rhombohedral AgReBr₆ (No. 148) / ML-r2SCAN+rVV10 / cohesive energy 2.89 eV/atom
Ag2CuS2 (Immm) / ML-r2SCAN meta-GGA / cohesive energy 3.23 eV/atom
monoclinic RbAsI₄ (No. 15) / ML-r2SCAN+rVV10 / cohesive energy 2.26 eV/atom
tetragonal Cr₂Ga₄AuSe₇ (No. 102) / ML-r2SCAN+rVV10 / cohesive energy 3.58 eV/atom
monoclinic Zr₂CoNi (No. 11) / ML-r2SCAN meta-GGA / cohesive energy 5.52 eV/atom
monoclinic NaLu(CO₃)₂ (No. 15) / ML-r2SCAN meta-GGA / cohesive energy 6.05 eV/atom
triclinic CeZr₃O₈ (No. 2) / ML-r2SCAN meta-GGA / cohesive energy 7.34 eV/atom
hexagonal Sc₃RhPd₃Ge₂ (No. 189) / ML-r2SCAN meta-GGA / cohesive energy 5.10 eV/atom
Ba8Am4Te3IrO24 (Fm-3m) / ML-r2SCAN meta-GGA / cohesive energy 5.25 eV/atom
WO(CO3) (Pbca) / ML-r2SCAN+rVV10 / cohesive energy 6.45 eV/atom
tetragonal Bi₃Sb₃Pb₈O₂₀ (No. 129) / ML-r2SCAN meta-GGA / cohesive energy 4.12 eV/atom
Cr2Ta2NbC5 (R3m) / ML-r2SCAN meta-GGA / cohesive energy 7.10 eV/atom
orthorhombic RbBa₂RhO₅ (No. 71) / ML-r2SCAN meta-GGA / cohesive energy 4.68 eV/atom
orthorhombic AgCrTiSe₄ (No. 24) / ML-r2SCAN meta-GGA / cohesive energy 3.89 eV/atom
Zr3In10SnF24 (P1) / ML-r2SCAN+rVV10 / cohesive energy 4.62 eV/atom
orthorhombic Ta₆VW (No. 65) / ML-r2SCAN meta-GGA / cohesive energy 7.55 eV/atom